Machine-learning estimates, not calculations

crystal & functional & remark & work of separation [J/m²] \\
\hline
P6₃/mmc Mg(0001) on top of Fm3̄m ZrB₁₂(111) & surrogate r2SCAN+rVV10 & - & 4.1 \\
TiN(001)–CeO₂(110) (fluorite type) interface & surrogate r2SCAN+rVV10 & this method failed a lab check: a work of adhesion's change between two substrates & 2 \\
Pm3̄m ScAl₃(100) on top of P6₃/mmc Co(0001) & surrogate r2SCAN+rVV10 & - & 3.8 \\
I4/mmm Gd2BiO2(101) on Pbcn Rh2O3(100) & surrogate r2SCAN+rVV10 & this method failed a lab check: work of separation & 2.4 \\
P6/mmm TaB₂(101̄1) on top of R3̄ BaSnF₆(112̄0) & surrogate r2SCAN+rVV10 & this method failed a lab check: work of separation & 0.5 \\
P6/mmm SrPd₅(101̄0) on top of P6/mmm LaZn₅(112̄1) & surrogate r2SCAN+rVV10 & - & 3.8 \\
P42/nmc Nb4O5(201) on Pnma SrY2O4(100) & surrogate r2SCAN+rVV10 & this method failed a lab check: work of separation & 0.9 \\
P3̄m1 Ta₂C(0001) on top of Pm3̄m Cu₃Au(111) & surrogate r2SCAN+rVV10 & - & 4.2 \\
P6₃/mmc Ti(0001) on top of Fm3̄m Co(111) & surrogate r2SCAN+rVV10 & - & 5.2 \\
P4/mmm CuAu(110) on top of Ia3̄ Y₂O₃(110) & surrogate r2SCAN+rVV10 & this method failed a lab check: work of separation & 1.1 \\
I4/mmm Pa(101) on top of R3̄c Al₆Ge₅(101̄1) & surrogate r2SCAN+rVV10 & this method failed a lab check: work of separation & 2.9 \\
P63/mmc Ti(10-10) on Pm-3m NbO(100) & surrogate r2SCAN+rVV10 & - & 4.4 \\
P4̄m2 Si₃Ge(112) [diamond structure (110)] on top of P4mm BaTiO₃(110) & surrogate r2SCAN+rVV10 & - & 1.8 \\
V(110)–B-ended AlB₂(0001) (aluminium diboride type) interface & surrogate r2SCAN+rVV10 & this method has passed no lab check, and failed one on pairs that react & 5.6 \\
Pm3̄m YZn(110) on top of Fm3̄m NdSe(100) & surrogate r2SCAN+rVV10 & - & 1.3 \\
Fm-3m Au(111) on Pnma SrGd2O4(001) & surrogate r2SCAN+rVV10 & this method failed a lab check: work of separation & 0.9 \\